Estimates, from a fitted model

For each compound: ML-estimated refractive index; ML-estimated optical dielectric constant; ML-estimated hardness [HV]; ML-estimated maximum zone-centre phonon frequency [wavenumbers]; ML-estimated Debye θ [kelvin]
NaKSeO₄ | 1.52 2.4 150 917 321
ZnP₀.₀₆F₁.₉₄ | 1.52 2.2 310 576 405
W₃Co₂Cs₂O₁₂ (space group No. 198) | 1.86 3.4 508 985 246
Cu₂Cs₂S₃O₁₂ | 1.61 2.7 380 1274 261
YbMn₄B₃O₁₀ | 1.92 3.7 900 1281 477
Ga₂Co₃Si₃O₁₂ (space group No. 230) | 1.88 3.4 1500 979 652
KCClN | 1.54 2.4 72 1860 191
NaFeS₂O₈ | 1.70 3.0 490 1265 436
Ce₀.₈₆Sm₀.₁₄O₁.₉ | 2.35 5.4 900 533 444
VNiSbO₆ | 2.33 5.2 900 849 544
CaSnNd₂O₆ | 2.01 4.0 728 653 440
Ta₀.₂₃GdNb₀.₇₇O₄ (space group No. 141) | 2.10 4.5 634 817 412
CdO0.99Au0.01 (space group F-43m) | 2.43 5.3 360 297 322
Hg₂Cs₂S₃O₁₂ | 1.65 2.8 190 1281 193
Hg₂CsCl₅ (space group No. 140) | 1.78 3.2 40 358 121
Al₂SiO₄.₀₉F₁.₇₈H₀.₂₂ (space group No. 62) | 1.59 2.5 1300 1282 837
Pd₃MgNa₇F₂₁ | 1.51 2.3 230 611 330
ZnCsCl₃ (space group No. 14) | 1.61 2.6 72 330 149
LiTaW2O9 | 2.20 4.8 663 992 375
Li2CuCl4H4O2 | 1.66 2.8 180 2316 289
NiAl0.1I1.9 | 2.54 5.6 170 296 142
Tl₂SiAgF₆ | 1.66 2.8 180 726 173
Zr₀.₆Y₀.₄O₁.₈₉₃ | 2.05 4.3 1200 791 580
Al1.99Cu0.0075Fe0.04Mg0.04Mn0.0225O4Zn0.91 | 1.77 3.0 1400 782 733